Surrogate-model predictions

| Compound | Theory | Remark | Result |
|---|---|---|---|
| Zn (0001)/Re-terminated ReB2 (0001) interface | estimated r2SCAN+rVV10 | this method has passed no lab check, and failed one on pairs that react | separation work 3.09 J/m^2 |
| tetragonal PdHg (101) on top of hexagonal MnAs (10-10) | estimated r2SCAN+rVV10 | - | ideal work of separation (W_sep) 1.51 J/m^2 |